README: all listed values are machine-learned estimates of what the stated method would give and should not be cited as calculations or measurements. Some random noise has been added.

The table lists the ML-estimated r2SCAN+rVV10 work of separation after relaxation for an overlayer of Ni(001) on rock salt-type TiN(001) with 6.2 atoms/nm² of Cl at the buried interface (remark: this method has passed no lab check, and failed one on pairs that react) as 1.0 J/m².
ML-estimated r2SCAN puts the relaxed work of separation (cost per unit area of detaching the film, with the impurity on the more favourable face) for Mo(110) on rhombohedral perovskite-type LaAlO3(10-14) with Ti at a dose of 7.4e14 cm^-2 between them (remark: not checked against measurements) at 1.6 J/m².
The predicted relaxed work of adhesion for Nb(110) on Zr-ended CaZrO3(010) (orthorhombic perovskite structure) with P at 5.5 atoms per nm² trapped beneath the film (remark: not checked against measurements), using ML-estimated r2SCAN, is 0.36 J/m².
The ML-estimated r2SCAN data give the separation energy per unit area (after relaxation, impurity kept on the side that minimizes the energy) for the W(110)/B-type pentoxide-type Nb2O5(111) interface with 7.9e14 atoms/cm² of F (remark: not checked against measurements) as 0.42 J/m².
